Task: estimate the ML-r2SCAN result for cubic AsMg$_{3}$Pb [Pm-3m].
Answer: interband ε$_{2}$ at 0.5 eV 24.6

Q: What does ML-r²SCAN+rVV10 give for non-crystalline P$_{0.34}$C$_{0.09}$H$_{0.57}$ (mass density 1.991 g cm⁻³) (remark: a learned potential made the glass)?
A: The average bond distance is 2.053 Å.

Task: estimate the ML-r2SCAN result for orthorhombic C$_{2}$Co$_{2}$N$_{3}$Si$_{3}$Zr$_{6}$ [C222].
Answer: average sound speed v$_{avg}$ 4.90 km/s

Q: What does ML-r²SCAN+rVV10 with HSE06 band edges give for Ibam SiSe2(110) on P41212 MgAs4(101)?
A: The conduction band offset ΔE$_{c}$ (positive if lower in MgAs$_{4}$) is -0.38 eV.